Machine-learning estimates for materials that may not exist (not calculations)

At the ML-HSE06 level, F(O) in zinc nickel tungsten oxide Zn₂NiWO₆ (P2₁2₁2₁) (remark: further charges may be stable) shows a donor level (+/0) above Ev of 3.39 eV.
At the ML-r2SCAN level, the HfGa₃/SiGe (110) interface shows an interfacial energy σ of 1.01 J/m^2.
According to ML-r2SCAN, Sc₂Sr₃O₅Se (P4/mmm) (remark: without LO-TO splitting) has a highest-frequency Γ mode without LO–TO splitting of 769 cm⁻¹.
At the ML model of an optimally tuned hybrid with spin-orbit coupling level, the mercury scandium oxide HgSc₂O₄ (Fd3̄m) shows an estimated Eg of 3.28 eV.
At the ML-HSE06 level, W₆InLaSr₃O₂₄ (P3̄m1) shows an estimated Eg of 5.61 eV.
According to ML-r²SCAN+U, AgCoPO4 (I-4) has a ΔHf of -1.73 eV atom⁻¹.
At the ML-r2SCAN level, Nb3TcSi8 (C222) shows an intraband plasma frequency of 2.90 eV.
At the ML-r²SCAN+rVV10 level, the (001) surface of Cd2Sn3P12PbO24 (Pc) shows a specific surface energy of 0.24 J/m^2.
According to ML-r2SCAN, the calcium chromium hafnium oxide Ca₂₃CrHf₄O₃₂ (C2/c) has a shear elastic modulus of 69 GPa.
According to ML-r²SCAN+rVV10, the (011̄) face of Bi₃Al₉Sc₈Se₁₀O₁₈ (P1̄) has a WF of 4.31 eV.
At the ML-r²SCAN+rVV10 level, SrPd₂ (111)/hexagonal GaTe (0001) (remark: this method failed a lab check) shows an ideal work of separation of 0.92 J/m^2.
At the ML model of a learned potential level, amorphous Si₀.₄Sr₀.₃₄Al₀.₁₄Ta₀.₁₂O₁.₆₅ shows a ρ of 3.94 g/cc.
At the ML-r²SCAN+rVV10 with HSE06 band edges level, HfSe₂ monolayer on a Ru (101̄1) electrode (remark: this method failed a lab check) shows an n-type Schottky barrier of 0.29 eV.
At the ML-r2SCAN level, Mo and S on each other's sites in MoO(SO4) (P21/m) (charge: 0) shows a formation energy of a close antisite pair of 1.24 eV.
At the ML-HSE06 level, Mg₂GeSiAs₄ (I4̄) shows a static dielectric constant κ of 10.9.
At the ML-r²SCAN+rVV10 level, CuZn (110)/CaWO₄ (001) (remark: this method failed a lab check) shows an ideal work of separation of 0.43 J/m^2.